Estimates for ideal, clean interfaces

a cubic aluminum phosphide (110)/tetragonal strontium hydride bromide (001) junction was studied in ML-r²SCAN+rVV10, where its work of separation equals 0.2 J/m².
Within ML-r²SCAN+rVV10, Co(0001) on MoC(10−11) (tungsten carbide structure) (remark: this method has passed no lab check, and failed one on pairs that react) is found to have a work of separation of 4.01 J/m².
Within ML-r²SCAN+rVV10, a hexagonal rhenium(0001)/cubic barium fluoride (111) junction (remark: this method failed a lab check: work of separation) is found to have a work of separation of 0.69 J/m².
a tetragonal tungsten disilicide (101)/rhombohedral iridium trifluoride (0001) junction was studied in ML-r²SCAN+rVV10 (remark: this method failed a lab check: work of separation), where its work of separation equals 3.53 J/m².